Estimated by a model fitted to DFT

- wurtzite zinc oxide (P6₃mc), Hᵢ migration, -1 charge state: ML-estimated DFT (r2SCAN) migration barrier 1.04 eV
- rutile tin dioxide, Sb–S defect pair (Sb_Sn–S_O): surrogate hybrid DFT (HSE06) E_bind (Fermi energy at the conduction band edge, positive means attraction) 0.01 eV
- InGaZnO₄ (IGZO) (P2/m), Hf–Al defect pair (Hf_Zn–Al_In), alloy with ordered site occupancy: ML-estimated hybrid DFT (HSE06) E_bind (Al_In⁰ + Hf_Zn⁺² → (Al_In-Hf_Zn)⁺², positive means attraction) 0.14 eV
- zinc blende gallium antimonide (F4̄3m), Taᵢ migration, +2 charge state: surrogate DFT (r2SCAN) migration barrier 1.62 eV
- wurtzite gallium nitride (P6₃mc), N–Ga defect pair (Nᵢ–Gaᵢ): ML-estimated hybrid DFT (HSE06) (remark: shallow levels aren't counted) (+3/+2) thermodynamic transition level above the valence band edge 0.34 eV
- HfO2 (Pca21), B migration by the vacancy mechanism, polar orthorhombic, on Hf's site, paired with a vacancy of Hf, charge -5: surrogate DFT (r2SCAN) migration barrier 1.94 eV
- β-gallium oxide, C–Y defect pair (Cᵢ–Y_Ga): ML-hybrid DFT (HSE06) (remark: shallow levels aren't counted) (+2/+1) thermodynamic transition level above the valence band edge 2.31 eV
- orthorhombic nickel monosilicide (Pnma), diffusion of the Li_Si-V_Si complex: ML-predicted DFT (r2SCAN) migration barrier 1.67 eV
- α-alumina, interstitial vanadium complexed with substitutional Ti on the Al site: ML-predicted hybrid DFT (HSE06) (remark: shallow levels aren't counted) (0/-1) thermodynamic transition level above the valence band edge 6.71 eV
- bcc tungsten (Im3̄m), diffusion of the Fe_W-V_W complex: surrogate DFT (r2SCAN) migration barrier 1.9 eV
- B3 aluminum arsenide, F–Mn defect pair (Fᵢ–Mn_Al): surrogate hybrid DFT (HSE06) E_bind (Mn_Al⁰ + Fᵢ⁺¹ → (Mn_Al-Fᵢ)⁺¹, positive means attraction) 0.39 eV
- monoclinic zirconia (P2₁/c), Taᵢ migration, +4 charge state: ML-DFT (r2SCAN) migration barrier 2.3 eV